Machine-learning estimates, not calculations

V(110)/orthorhombic perovskite-type LaGaO3(010) stack by ML-predicted r2SCAN+rVV10 (remark: this method failed a lab check: a work of adhesion's change between two substrates) => separation work 4.1 J/m²
P-3m1 TiSe2(0001) on R-3m Ba3P2O8(0001) by ML-predicted r2SCAN+rVV10 (remark: this method failed a lab check: work of separation) => ideal work of separation (W_sep) 0.3 J/m²
Cmce CoGe2(110) on C2/m Ga2O3(100) by ML-predicted r2SCAN+rVV10 (remark: this method failed a lab check: work of separation) => ideal work of separation (W_sep) 0.9 J/m²
C2/m TiO(001) on Pnnm Bi2O2S(021) by ML-predicted r2SCAN+rVV10 (remark: this method failed a lab check: work of separation) => ideal work of separation (W_sep) 1.8 J/m²
NaMgF3(010)/GaP(100) junction by ML-predicted r2SCAN+rVV10 => ideal work of separation (W_sep) 0.8 J/m²
Cu(100)/Ir3Si4(100) junction by ML-predicted r2SCAN+rVV10 => ideal work of separation (W_sep) 3.1 J/m²
In6WO12(0001)/Li3Sb(111) junction by ML-predicted r2SCAN+rVV10 => ideal work of separation (W_sep) 1.1 J/m²
Zr2Se(010)/Ir(111) junction by ML-predicted r2SCAN+rVV10 => ideal work of separation (W_sep) 4.6 J/m²